crystal  symmetry  theory  ρ(300 K) [μΩ-cm]
ScAs  Fm3̄m  ML-r2SCAN  18
Ag₅Ni₂Y  P4mm  ML-r2SCAN  9
Co₄GeSi  Pmn2₁  ML-PBEsol  57
BiTi₃  P4/mmm  ML-r2SCAN  68
HfTiTe  P4/nmm  ML-r2SCAN  54
AlPt₅Sb  P4/mmm  ML-r2SCAN  21
Cu₈Ga₃Ti₆  R3m  ML-r2SCAN  85
Sn₂CuPd₆  P4₂/mnm  ML-r2SCAN  9
ZnHf₅Sb₃  P6₃/mcm  ML-r2SCAN  50
RuNi₃  Pnma  ML-r2SCAN  24
W₂Sc₂C₃N  I4̄3m  ML-r2SCAN  116
Pd₅Ni₈Ga₁₅Y₃La  Immm  ML-r2SCAN  37
W₈Rh₃RuC₂N₆  P2₁/m  ML-r2SCAN  23
Pd₁₀CuFeZn₃Zr₂  Pmma  ML-PBEsol  24
Sc₂La₉TeAs₂Se  Immm  ML-r2SCAN  140
TiScN  Cmmm  ML-r2SCAN  28
ZrPdAgAu  Pmn21  ML-r2SCAN  24
Rh2Pt4Sb  C2/m  ML-r2SCAN  46
GaMn₂Zr₂B₂  C2/m  ML-r2SCAN  59
B₅C₃₆N₅  Cm  ML-r2SCAN  9
Co6BeSi12  Cm  ML-r2SCAN  16
Pd3CuGa2  P21212  ML-r2SCAN  13
Pd₈Al₅ZrLa  P6₃/mmc  ML-r2SCAN  26
La2YPo3  P-3m1  ML-r2SCAN  60